Neural-network predictions for real and hypothetical materials (not first-principles results):

[ML-r2SCAN shifted to the HSE06 gap] K2PbUO6 in Fm-3m: efficiency of an ideal solar cell 0.5 μm thick by direct absorption = 1.8 %
[ML-r2SCAN+rVV10] ThMo3Te3 in P63/m, No. 176: interband ε2 (5 eV) = 14.0
[ML-r2SCAN+rVV10] C13H18N4O in P-1, No. 2: density = 1.34 g/cm³
[ML-r2SCAN+rVV10] Cd3K2Hf3 in C2/m, No. 12: elastic constant (C33) = 57 GPa
[ML-r2SCAN] CaMg6Ti8CuO24 in R32, No. 155: electron polaron binding = 268 meV
[ML-r2SCAN] ordered MnIr2Ga0.5Al0.5 in P4/mmm, No. 123 (remark: probably metallic, and in good metals electrons carry most of the heat): minimum lattice thermal conductivity = 1.05 W/(m K)
[ML-r2SCAN] Cs4HfO4 in C2/m: hole density of states mass = 7.4 m_e
[ML-r2SCAN, of the electrons alone, at long wavelengths] NaLuTi2O6 in Pmc21: refractive index = 2.32
[ML-r2SCAN+rVV10 shifted to the HSE06 gap] C11H12ClAs3Se2 in P-1, No. 2: predicted onset above band gap = 0.090 eV
[ML-r2SCAN] CaPd6Al12 in P-3m1, No. 164: reflectance (650 nm) = 57.4 %
[ML-r2SCAN] Al3GaFeSi6Pt in P63mc, No. 186: absorption of a small sphere in water (700 to 1350 nm) = 4.14 μm²/μm³
[ML-r2SCAN+rVV10 shifted to the HSE06 gap] LaNaSe2 in P21/c, No. 14: onset of direct absorption at 10 per μm = 3.30 eV